Estimated by a model fitted to DFT

[estimated r2SCAN+rVV10] I4/mmm MoSi2(101) on Pm-3m TmIn3(111): work of separation per unit area = 2.22 J/m²
[estimated r2SCAN+rVV10] Li(111) grown on tetragonal MoO2(100): work of separation per unit area = 2.48 J/m²
[estimated r2SCAN+rVV10] LaMg(100) grown on InGaN2(110) [wurtzite (10-10)] (remark: this method failed a lab check: work of separation): work of separation per unit area = 2.51 J/m²
[estimated r2SCAN+rVV10] Sc(0001) on top of α-MoB-type MoB(112) (remark: this method has passed no lab check, and failed one on pairs that react): interface separation energy = 4 J/m²
[estimated r2SCAN+rVV10] I4/mmm NbPd3(101) on R-3m Ba2PCl(0001) (remark: this method failed a lab check: work of separation): work of separation per unit area = 0.98 J/m²
[estimated r2SCAN+rVV10] NdTe(100) grown on BaCu2O2(001) (remark: this method failed a lab check: work of separation): work of separation per unit area = 1.4 J/m²
[estimated r2SCAN+rVV10] Pnma LaAsTe(001) on Fd-3m Ge(110): work of separation per unit area = 1.02 J/m²
[estimated r2SCAN+rVV10] I4/mcm Ta2B(001) on P4/nmm NdSF(001) (remark: this method failed a lab check: work of separation): work of separation per unit area = 2.58 J/m²
[estimated r2SCAN+rVV10] R-3m PtCoO2(01-12) on P63/mmc Mo2GaC(10-12): work of separation per unit area = 2.36 J/m²
[estimated r2SCAN+rVV10] I4/mcm Co2B(101) on P-3m1 TiTe2(0001): work of separation per unit area = 1.43 J/m²
[estimated r2SCAN+rVV10] Imma BaAg2(112) on Fm-3m YH2(111): work of separation per unit area = 1.02 J/m²
[estimated r2SCAN+rVV10] ZrTe(10-11) grown on BaO(100) (remark: this method failed a lab check: work of separation): work of separation per unit area = 1.3 J/m²